Formula	Space group	Case	Method	Remark	Result
Zn8Mg15BaTe8Se16 (-131) surface	P1, no. 1	-	ML-r2SCAN meta-GGA	-	surface energy 0.41 J/m²
C16H12FPO2Te	P-1, no. 2	-	ML-r2SCAN+rVV10	-	predicted band gap 2.83 eV
bilayer Ca2AgO2I2	-	-	ML-r2SCAN+rVV10	this method failed a lab check	work of separation 0.264 J/m²
ScMgLiF6	P42nm, no. 102	-	ML-HSE06 hybrid DFT	-	electronic permittivity 2.07
TaAl3 on AlN(10-10)	-	-	ML-r2SCAN with HSE06 band edges	this method failed a lab check	electron barrier 2.46 eV
AlKO2	R-3m, no. 166	O self-interstitial	ML-r2SCAN with HSE06 band edges	further charges may be stable	transition level above valence band (0/-1) 3.55 eV
NbSrO3 (221) surface	Pm-3m, no. 221	-	ML-r2SCAN meta-GGA	-	surface energy 1.44 J/m²
Hg in Al at 400 K	-	-	ML-r2SCAN meta-GGA	-	free energy of segregation to grain boundaries -0.46 eV